Estimates, from a fitted model

Columns: ML-estimated lattice constant a [Å]; ML-estimated formation enthalpy per atom [eV per atom]; ML-estimated T_m [kelvins]; ML-estimated heat conductivity [W/(m K)]
Cs2PbP2Cl2O6 [I41/amd, tetragonal] = 7.5 -2.25 1002 0.73
Ba0.6Sb2Sr0.4 [P-3m1, trigonal] = 6.30 -0.76 1256 0.79
TbTa2Si2 [I4/mmm, tetragonal] = 4.64 -0.68 2508 21.7
RbVN2 [Fd-3m, cubic] = 6.4 -0.83 1522 6.7
K2NaLaSe2O9 [P3121] = 6.7 -1.98 1166 1.24
ZrCu4.7Ag0.3 [F-43m, cubic] = 7.2 -0.14 1356 17.7
TiZn1.4Ga1.6 [Pm-3m, cubic] = 3.81 -0.39 1348 44.5
Co0.3Mg0.7As2O6 [P-31m, trigonal] = 5.25 -1.74 1321 6.2